interface between crystalline Nb3YC4 and a-ZrO2, interfacial oxygen 2 nm⁻² | ML-DFT (r2SCAN) (remark: a learned potential made the glass) | unrelaxed work of separation: 3.8 J/m²